# A fitted model's guesses for possibly hypothetical materials (not first-principles results)

Formula & Space group & Case & Theory & Remark & E$_{form}$ (E$_{F}$ at midgap) [eV] \\
\hline
As2 Ba2 Mg1 & Cmc2$_{1}$, orthorhombic & Rb$_\text{Ba}$ center, growth conditions giving the lowest defect formation energy & ML-r2SCAN+rVV10 with HSE06 band edges & further charges may be stable & 0.57 \\